Formula	Theory	Remark	Formation energy [eV per atom]
melt-quenched amorphous Te-As-Si-Ga-Se (28 at.% As, 17 at.% Si, 13 at.% Ga and 9 at.% Se, balance Te)	ML-r2SCAN+D3	a learned potential made the glass	-0.08
melt-quenched amorphous S-Ge-Si (22 at.% Ge and 14 at.% Si, balance S)	ML-r2SCAN+D3	a learned potential made the glass	-0.42
melt-quenched amorphous AlMgON (36.3 at.% Al, 8 at.% Mg, 42.4 at.% O and 13.4 at.% N)	ML-r2SCAN meta-GGA	a learned potential made the glass	-2.56
melt-quenched amorphous aluminum magnesium silicon titanium oxide (Al0.37Mg0.28Si0.22Ti0.13O1.535)	ML-r2SCAN meta-GGA	a learned potential made the glass	-3.03
amorphous As74Al20Ti6 oxide	ML-r2SCAN meta-GGA	a learned potential made the glass	-2.18
melt-quenched amorphous As-S-Si-Se (43 at.% S, 8 at.% Si and 3 at.% Se, balance As)	ML-r2SCAN+D3	a learned potential made the glass	-0.14
melt-quenched amorphous Te-Ga-Ge (32 at.% Ga and 25 at.% Ge, balance Te)	ML-r2SCAN+D3	a learned potential made the glass	-0.17
melt-quenched amorphous Se-Te-Sb (26 at.% Te and 17 at.% Sb, balance Se)	ML-r2SCAN+D3	a learned potential made the glass	0.00
melt-quenched amorphous aluminum silicon lanthanum oxide (Al0.51Si0.37La0.12O1.685)	ML-r2SCAN meta-GGA	a learned potential made the glass	-3.13
melt-quenched amorphous S-Te-As-Si (19 at.% Te, 15 at.% As and 7 at.% Si, balance S)	ML-r2SCAN+D3	a learned potential made the glass	-0.11
amorphous Si55Y45 oxide	ML-r2SCAN meta-GGA	a learned potential made the glass	-3.33
melt-quenched amorphous SiMgTiON (18.4 at.% Si, 17.9 at.% Mg, 5.4 at.% Ti, 43.7 at.% O and 14.6 at.% N)	ML-r2SCAN meta-GGA	a learned potential made the glass	-2.46
amorphous Sb95La5 oxynitride with 36% N	ML-r2SCAN meta-GGA	a learned potential made the glass	-1.19
melt-quenched amorphous Se-Sb (27 at.% Sb, balance Se)	ML-r2SCAN+D3	a learned potential made the glass	-0.07
amorphous Al56Sb31La13 oxynitride with 22% N	ML-r2SCAN meta-GGA	a learned potential made the glass	-2.36
amorphous Si52Mg22Y16Ti10 oxide	ML-r2SCAN meta-GGA	a learned potential made the glass	-3.10
amorphous Sr44Si37Al13Y6 oxide	ML-r2SCAN meta-GGA	a learned potential made the glass	-3.22
amorphous Sb10Ge11Te79	ML-r2SCAN+D3	a learned potential made the glass	0.07
melt-quenched amorphous aluminum silicon lanthanum oxide (Al0.77Si0.13La0.1O1.565)	ML-r2SCAN meta-GGA	a learned potential made the glass	-3.17
melt-quenched amorphous Ga-Al-Sc-O (cation ratio Ga:Al:Sc = 63:27:10)	ML-r2SCAN meta-GGA	a learned potential made the glass	-2.61
melt-quenched amorphous S-Ge-Si (25 at.% Ge and 5 at.% Si, balance S)	ML-r2SCAN+D3	a learned potential made the glass	-0.29
melt-quenched amorphous scandium silicon lanthanum oxide (Sc0.39Si0.31La0.3O1.655)	ML-r2SCAN meta-GGA	a learned potential made the glass	-3.47
amorphous Sb54Sr29Ta17 oxide	ML-r2SCAN meta-GGA	a learned potential made the glass	-2.40
melt-quenched amorphous silicon scandium oxide (Si0.85Sc0.15O1.925)	ML-r2SCAN meta-GGA	a learned potential made the glass	-3.00